Surrogate-model predictions

When the calcium-cobalt pair (Ca$_{Zn}$–Co$_{i}$) in zinc blende ZnTe is calculated with estimated DFT-HSE06 (remark: shallow levels aren't counted), the (0/-) thermodynamic transition level above the valence band edge is 2.17 eV. We ran estimated DFT-HSE06 on a complex of aluminum at the gallium position and a vanadium interstitial defect in wurtzite gallium nitride (remark: shallow levels aren't counted) and found that its (3+/2+) thermodynamic transition level above the valence band edge is 1.24 eV.